trigonal Rb2GeAs6O18 [P-3m1, #164] by ML-HSE06 → predicted E_g 4.49 eV
KSrVSe4 [P21/m] by ML-HSE06 → predicted E_g 1.83 eV
rhombohedral Fr2Sr(SeO3)2 [R-3m, #166] by ML-HSE06 → predicted E_g 5.81 eV
orthorhombic Cs3NpCd3I5Br6 [Pnma, #62] by ML-HSE06+D3 → predicted E_g 2.08 eV
orthorhombic AlFeGeO4 [Imma, #74] by ML-HSE06 → predicted E_g 1.14 eV
trigonal CsK3Ba8O10 [P-3m1, #164] by ML-HSE06 → predicted E_g 3.09 eV
AlSn12Ge2AsO32 [Fmmm] by ML-HSE06 → predicted E_g 2.57 eV
monoclinic AlIn2GaAsP3 [C2, #5] by ML-DD-RSH-CAM with spin-orbit coupling → predicted E_g 1.88 eV
MgScAlS4 [P-1] by ML-DD-RSH-CAM with spin-orbit coupling → predicted E_g 3.35 eV
tetragonal RbKCaH4 [I4mm, #107] by ML-HSE06 → predicted E_g 4.54 eV
C16H14ClNO3S [P1] by ML-HSE06 → predicted E_g 4.15 eV
Ca2Mg2HgSe5 [P2221] by ML-HSE06 → predicted E_g 2.14 eV
monoclinic Bi8Ge7NbSe20 [Cm, #8] by ML-HSE06 → predicted E_g 0.73 eV
triclinic Mn12Ge11O32(SO4) [P1, #1] by ML-HSE06 → predicted E_g 2.52 eV
triclinic C20H20YN6O10 [P-1, #2] by ML-HSE06 → predicted E_g 3.49 eV
orthorhombic Ca4YAsS4 [Immm, #71] by ML-HSE06 → predicted E_g 1.18 eV
triclinic ReSmFeGeO6 [P-1, #2] by ML-HSE06 (remark: 4f levels left out) → predicted E_g 1.78 eV
triclinic Mg7MnCd16Se8S16 [P-1, #2] by ML-HSE06 → predicted E_g 2.24 eV
orthorhombic SiGeAsP [I2_12_12_1, #24] by ML-DD-RSH-CAM with spin-orbit coupling → predicted E_g 1.09 eV
triclinic BeZnH8C10O6 [P1, #1] by ML-DD-RSH-CAM → predicted E_g 7.04 eV
MnP8CO24 [Pbcn] by ML-HSE06 → predicted E_g 2.38 eV
monoclinic Ba6Al6Si6Te2O [C2/c, #15] by ML-HSE06 → predicted E_g 0.45 eV
Sn2SiO6 [Pnnm] by ML-HSE06 → predicted E_g 3.60 eV
orthorhombic ZnCd2SeS2 [Pmm2, #25] by an ML model of an optimally tuned hybrid with spin-orbit coupling → predicted E_g 2.46 eV
orthorhombic KCr2VO4 [Pmn2_1, #31] by ML-HSE06 → predicted E_g 1.86 eV
rhombohedral TaRhIr2 [R-3m, #166] by ML-HSE06 → predicted E_g 0.00 eV
trigonal BaPaInMo2O9 [P-31c, #163] by ML-HSE06 → predicted E_g 1.65 eV
rhombohedral K2CdSnCl6 [R3, #146] by ML-HSE06 → predicted E_g 3.32 eV
monoclinic Ti15VSi16 [Cm, #8] by ML-HSE06 → predicted E_g 0.00 eV
monoclinic Ca3In2P4 [C2/c, #15] by ML-DD-r2SCANH with spin-orbit coupling → predicted E_g 1.95 eV
KMgBr2Cl [P21/m] by ML-HSE06 → predicted E_g 5.52 eV
trigonal Cr5CdFeCu2S12 [P-31m, #162] by ML-HSE06 → predicted E_g 0.00 eV